Output of a DFT surrogate for possibly hypothetical materials (not calculations).

amorphous Ta49Y35Ni16 oxynitride with 50% N | ML-r²SCAN+rVV10 (remark: a learned potential made the glass) | E-modulus: 124 GPa
a-Ti–Si–B–H (8 at.% Ti, 26 at.% Si, 16 at.% B and 50 at.% H, 2.850 g/cm3) | ML-r²SCAN+rVV10 (remark: a learned potential made the glass) | E-modulus: 225 GPa